Estimated by a model fitted to DFT

ML-estimated r2SCAN+rVV10 gives Im-3m Li(100) on P42/mnm MgF2(101) (remark: this method failed a lab check: work of separation) an ideal work of separation of 0.78 J/m².
ML-estimated r2SCAN+rVV10 gives the cubic Mo3Si(111)/rhombohedral CaSnF6(01-12) interface (remark: this method failed a lab check: work of separation) an ideal work of separation of 1.4 J/m².
ML-estimated r2SCAN+rVV10 predicts that the hexagonal MgB2(10-10)/orthorhombic Nb5B6(010) interface has an ideal work of separation of 5.38 J/m².
ML-estimated r2SCAN+rVV10 gives the trigonal TiSe2(0001)/tetragonal TiAl3(112) interface an ideal work of separation of 1.11 J/m².
ML-estimated r2SCAN+rVV10 gives the rhombohedral Th3N4(0001)/cubic AlAs(111)B interface an ideal work of separation of 1.55 J/m².
ML-estimated r2SCAN+rVV10 gives the tetragonal Ga2AsP(100) [zincblende (110)]/trigonal CaMg2Sb2(0001) interface an ideal work of separation of 0.88 J/m².
ML-estimated r2SCAN+rVV10 predicts that Ca(111) deposited on PbF2(111) (remark: this method failed a lab check: a work of adhesion's change between two substrates) has an ideal work of separation of 1.06 J/m².
ML-estimated r2SCAN+rVV10 predicts that the tetragonal TaMoN(001)/cubic SrO(100) interface (remark: this method failed a lab check: work of separation) has an ideal work of separation of 0.81 J/m².
ML-estimated r2SCAN+rVV10 gives the cubic CuI(100)/monoclinic Li3TaO4(001) interface an ideal work of separation of 0.52 J/m².
ML-estimated r2SCAN+rVV10 predicts that Sb(0001) deposited on K-terminated KMgF3(001) (remark: this method failed a lab check: a work of adhesion's change between two substrates) has an ideal work of separation of 0.19 J/m².
ML-estimated r2SCAN+rVV10 gives Pm-3m ZrRh3(110) on P63/mmc Ti2InN(0001) an ideal work of separation of 5.49 J/m².
ML-estimated r2SCAN+rVV10 gives P4/mmm Ba2Nb5O9(001) on P63/mmc C(0001) an ideal work of separation of 0.99 J/m².